Machine-learning estimates, not calculations

PtSn(10-10) (P63/mmc)/Rh(110) (Fm-3m) interface by surrogate r2SCAN+rVV10 -> separation work 3.25 J/m²
TiAlN2(001) (P4/mmm) [rock salt (100)]/Ni3Si(110) (Pm-3m) interface by surrogate r2SCAN+rVV10 -> separation work 3.66 J/m²
I4/mcm Ta2Si(112) on R-3m Ba3P2O8(0001) by surrogate r2SCAN+rVV10 (remark: this method failed a lab check: work of separation) -> separation work 0.93 J/m²
MgAg(100) (Pm-3m)/PtSn2(110) (Fm-3m) interface by surrogate r2SCAN+rVV10 -> separation work 1.62 J/m²
Immm CsO(011) on P63/mmc BN(0001) by surrogate r2SCAN+rVV10 -> separation work 0.21 J/m²
P63/mmc Zr(0001) on R-3c Ga2O3(0001) by surrogate r2SCAN+rVV10 (remark: this method failed a lab check: work of separation) -> separation work 2.84 J/m²
AgBr(110) (Fm-3m)/CuGaSe2(110) (I-42d) interface by surrogate r2SCAN+rVV10 -> separation work 0.74 J/m²
Ti2AlC(0001) (P63/mmc)/AlB2(0001) (P6/mmm) interface by surrogate r2SCAN+rVV10 -> separation work 7.16 J/m²
Zr2Ni(211) (I4/mcm)/MgSb2O6(100) (P42/mnm) interface by surrogate r2SCAN+rVV10 (remark: this method failed a lab check: work of separation) -> separation work 4.76 J/m²
CoSn(10-10) (P6/mmm)/TiGe2(010) (Fddd) interface by surrogate r2SCAN+rVV10 -> separation work 2.51 J/m²
I4/mcm Mo2B(101) on P63/mmc Ti3AlC2(0001) by surrogate r2SCAN+rVV10 -> separation work 4.74 J/m²
TbAs(100) (Fm-3m)/TiAl3(001) (I4/mmm) interface by surrogate r2SCAN+rVV10 -> separation work 1.88 J/m²
HfIr3(100) (Pm-3m)/MgBr2(0001) (P-3m1) interface by surrogate r2SCAN+rVV10 (remark: this method failed a lab check: work of separation) -> separation work 0.41 J/m²
Ni3C(11-23) (R-3c)/Ta2Si(101) (I4/mcm) interface by surrogate r2SCAN+rVV10 -> separation work 4.77 J/m²
Ba2Nb5O9(001) (P4/mmm)/BaZrN2(001) (P4/nmm) interface by surrogate r2SCAN+rVV10 (remark: this method failed a lab check: work of separation) -> separation work 2.76 J/m²
LaTe(100) (Fm-3m)/VTc(100) (Pm-3m) interface by surrogate r2SCAN+rVV10 -> separation work 2.39 J/m²
Pm-3m SrMg(110) on Fm-3m Co2MnGe(110) by surrogate r2SCAN+rVV10 -> separation work 2.48 J/m²
PbI2(0001) (P63mc)/Rb2SnCl6(111) (Fm-3m) interface by surrogate r2SCAN+rVV10 -> separation work 0.18 J/m²
interface between Cu(001) and SiO2(0001) (quartz type) by surrogate r2SCAN+rVV10 (remark: this method failed a lab check: a work of adhesion's change between two substrates) -> ideal work of separation (W_sep) 0.37 J/m²
CdSe(11-20) (P63mc)/MgSiN2(010) (Pna21) interface by surrogate r2SCAN+rVV10 -> separation work 0.94 J/m²
Pnma Co2Si(100) on Pnma HfSi(210) by surrogate r2SCAN+rVV10 -> separation work 4.24 J/m²
V3B2(100) (P4/mbm)/TiSb2(110) (I4/mcm) interface by surrogate r2SCAN+rVV10 -> separation work 3.4 J/m²
CaZrO3(010) (Pnma)/BaZnOS(010) (Cmcm) interface by surrogate r2SCAN+rVV10 -> separation work 0.66 J/m²
I41/amd Mg2NF(001) on Pm-3m Ca3PN(100) by surrogate r2SCAN+rVV10 -> separation work 0.82 J/m²